Crystal & Space group & Method & Real part of the refractive index at 589 nm with the electric field perpendicular to c \\
\hline
GeO$_3$Rb & R$\bar{3}$, rhombohedral & ML-r²SCAN shifted to the HSE06 gap & 1.67 \\
Br$_6$GeRb$_2$Zn & R$\bar{3}$, rhombohedral & ML-r²SCAN+rVV10 shifted to the HSE06 gap & 2.23 \\
AgS$_2$Sc & P3m1, trigonal & ML-r²SCAN shifted to the HSE06 gap & 2.85 \\
CsI$_3$Ni & P6$_3$/mmc, hexagonal & ML-r²SCAN+U+rVV10 shifted to the HSE06 gap & 2.21 \\
CsF$_8$NaV$_2$ & R$\bar{3}$, rhombohedral & ML-r²SCAN+U shifted to the HSE06 gap & 1.49 \\
Ni$_3$O$_8$Pd & R$\bar{3}$m, rhombohedral & ML-r²SCAN shifted to the HSE06 gap & 3.40 \\
GeLiSbSe$_3$ & P3m1, trigonal & ML-r²SCAN+rVV10 shifted to the HSE06 gap & 5.88 \\
Br$_3$FH$_2$Th$_2$ & P3m1, trigonal & ML-r²SCAN+rVV10 shifted to the HSE06 gap & 2.69 \\
Ba$_2$Se$_{12}$Sn$_3$Sr$_4$ & P6$_3$/mmc, hexagonal & ML-r²SCAN+rVV10 shifted to the HSE06 gap & 2.76 \\
FrPd$_2$S$_3$ & R$\bar{3}$m, rhombohedral & ML-r²SCAN+rVV10 shifted to the HSE06 gap & 3.92 \\
Nd$_2$O$_7$Si$_2$ & P4$_3$2$_1$2, tetragonal & ML-r²SCAN shifted to the HSE06 gap & 1.80 \\
AgAt$_2$Li & P3m1, trigonal & ML-r²SCAN shifted to the HSE06 gap with spin–orbit coupling & 2.34 \\
Ba$_3$MgO$_9$Sb$_2$ & P6$_3$mc, hexagonal & ML-r²SCAN+U shifted to the HSE06 gap & 1.93 \\
Al$_2$O$_{12}$Te$_3$ & R$\bar{3}$, rhombohedral & ML-r²SCAN shifted to the HSE06 gap & 1.83 \\
KNaLiAgH4 & I-42d & ML-r²SCAN shifted to the HSE06 gap & 1.94 \\
AlGd$_3$MnS$_7$ & P6$_3$, hexagonal & ML-r²SCAN shifted to the HSE06 gap & 2.63 \\
KTlCdF4 & I4mm & ML-r²SCAN shifted to the HSE06 gap & 1.67 \\
Cr$_2$CsEuO$_8$ & P$\bar{3}$m1, trigonal & ML-r²SCAN shifted to the HSE06 gap & 1.85 \\
Ag3Li2AlMo4O16 & I-42d & ML-r²SCAN shifted to the HSE06 gap & 2.00 \\
langasite Ba$_3$Co$_3$O$_{14}$P$_2$Te & - & ML-r²SCAN+U shifted to the HSE06 gap & 1.79 \\
Cs$_3$F$_2$LiO$_6$P$_2$ & P$\bar{3}$m1, trigonal & ML-r²SCAN shifted to the HSE06 gap & 1.57 \\
F$_6$NpRb & R$\bar{3}$, rhombohedral & ML-r²SCAN shifted to the HSE06 gap & 1.52 \\
Br$_3$Cl$_2$O$_5$U$_5$ & P4/nmm, tetragonal & ML-r²SCAN shifted to the HSE06 gap & 2.51 \\
CoCuF$_6$Na$_2$ & P$\bar{3}$m1, trigonal & ML-r²SCAN shifted to the HSE06 gap & 1.54 \\
CaCdCl$_6$I$_6$Sn$_4$ & P3m1, trigonal & ML-r²SCAN+rVV10 shifted to the HSE06 gap & 2.49 \\
Gd2O2IBr & P4mm & ML-r²SCAN+rVV10 shifted to the HSE06 gap & 2.18 \\
BiGa3(ScO3)4 & R32 & ML-r²SCAN shifted to the HSE06 gap & 2.14 \\
AgBiO$_8$Te$_2$ & R$\bar{3}$, rhombohedral & ML-r²SCAN shifted to the HSE06 gap with spin–orbit coupling & 2.23 \\
Br$_9$Ge$_2$I$_{10}$Mn$_2$PtRb$_7$ & P$\bar{3}$m1, trigonal & ML-r²SCAN+U+rVV10 shifted to the HSE06 gap & 2.31 \\
CuFSrTe & P4/nmm, tetragonal & ML-r²SCAN shifted to the HSE06 gap & 2.72 \\
Li2EuCoO4 & I-42m & ML-r²SCAN shifted to the HSE06 gap & 2.22 \\
Ba$_4$CuO$_{12}$W$_2$Y & P4/mmm, tetragonal & ML-r²SCAN shifted to the HSE06 gap & 2.36 \\